A fitted model's guesses.

With ML-r²SCAN, we obtain for Ni7Fe3Ga2Mn3 in R-3m a Debye temperature θ_D of 418 K.

Calculations on PbAgAl2Na4F15 in P3 with ML-r²SCAN yield a ratio of bulk to shear moduli (K/G) of 2.38.

With ML-r2SCAN+rVV10 shifted to the HSE06 gap, we obtain for CuBaFrBr4 in P2_1/m a direct absorption onset at α = 10 μm⁻¹ of 5.38 eV.

Calculations on Zn2Ag3Y in Cmcm with ML-r²SCAN yield an ε_2 at 1.5 eV excluding the intraband (Drude) term of 23.5.

Calculations on AgYSnSe4 in Imma with ML-r2SCAN+rVV10 yield a phonon free energy F_ph(600 K) of -205 meV atom⁻¹.

With ML-r2SCAN+U+rVV10, we obtain for SnCuO3 in C2/m a D_calc of 6.39 g cm⁻³.

Calculations on CeCo3P2 in Pmc21 with ML-r²SCAN yield a reflectivity (450 nm) of 49.8 %.

With ML-r²SCAN, we obtain for Al3Pd5Ge2 in Pbam a reflectivity (650 nm) of 58.7 %.

With ML-r²SCAN, we obtain for RhAlBe3O6 in R-3c a phonon free energy F_ph(100 K) of 98.6 meV atom⁻¹.

With ML-r²SCAN, we obtain for FeCe3S6 in Cmc2_1 a DOS(E_F) of 1.01 per eV per atom.

With ML-r2SCAN+rVV10 shifted to the HSE06 gap, we obtain for C6H14Br8O4S2 in C2/c an estimated excess of the optical onset over the energy gap of 0.077 eV.

With ML-r²SCAN, we obtain for K2MoN6O18 in R-3 an energy difference from the first conduction band to the next with the same spin of 0.03 eV.

Calculations on La8AuCd3Ni4 in R-3m with ML-r2SCAN+rVV10 yield an atomic volume of 26.6 Å3/atom.

Calculations on In2Al2MgTe in P2_1/m with ML-r²SCAN yield a cohesive energy of 2.78 eV per atom.

Calculations on Zr2FeY4 in P-1 with ML-r²SCAN yield a speed of sound (transverse waves) of 2.21 km/s.

Calculations on CaH46C26S2O2 in Fdd2 with ML-r2SCAN + spin-orbit coupling yield a spin splitting of the valence band of 0.01 meV.